# Machine-learning estimates for materials that may not exist (not first-principles results)

CsNaCuAs (space group P2$_1$/m, No. 11), (10-1) slab, from the bulk band edges by ML-r²SCAN+rVV10 => ionization energy 1.89 eV
NaScCr$_2$O$_8$ (space group C2/m, No. 12), (001) slab, from the bulk band edges by ML-r2SCAN => ionization energy 6.71 eV
BiGaO$_3$ (space group Pnma, No. 62), (001) slab, from the bulk band edges by ML-r2SCAN => ionization energy 5.83 eV
SrCu$_2$Te$_2$PbF$_2$ (space group P4/nmm, No. 129), (100) slab, from the bulk band edges by ML-r2SCAN => ionization energy 3.73 eV
La$_2$Be$_2$SiO$_7$ (space group P-42$_1$m, No. 113), (110) slab, from the bulk band edges by ML-HSE06 => ionization energy 6.89 eV
Zn$_4$B$_6$O$_{12}$Te (space group I-43m, No. 217), (211) slab, from the bulk band edges by ML-HSE06 => ionization energy 8.21 eV
YAl$_2$Sb$_3$ (space group Cc, No. 9), (010) slab, from the bulk band edges by ML-r²SCAN+rVV10 => ionization energy 4.65 eV
Ba2YAlO5 (space group P21/c), (001) surface, from the bulk band edges by ML-HSE06 => ionization energy 6.16 eV
Cs$_2$CdGeTe$_4$ (space group C2/c, No. 15), (001) slab, from the bulk band edges by ML-HSE06 => ionization energy 4.50 eV
AgHg$_2$InS$_4$ (space group I-42m, No. 121), (001) slab, from the bulk band edges by ML-HSE06 => ionization energy 5.96 eV
RaCaV2O7 (space group Pnma), (001) surface, from the bulk band edges by ML-HSE06 => ionization energy 8.13 eV
Al$_4$C$_2$SeS (space group I-4, No. 82), (100) slab, from the bulk band edges by ML-HSE06 => ionization energy 6.33 eV
BaPd$_2$(P$_2$O$_7$)F$_2$ (space group Pmmn, No. 59), (100) slab, from the bulk band edges by ML-HSE06 => ionization energy 7.39 eV
Ra$_3$SiI$_2$ (space group Fddd, No. 70), (111) slab, from the bulk band edges by ML-HSE06 => ionization energy 2.51 eV
CaAl$_2$(NH$_2$)$_8$ (space group Pc, No. 7), (230) slab, from the bulk band edges by ML-HSE06 => ionization energy 5.57 eV
BaMn$_2$Sb$_2$ (space group P-3m1, No. 164), (10-12) slab, from the bulk band edges by ML-r²SCAN+rVV10 => ionization energy 3.82 eV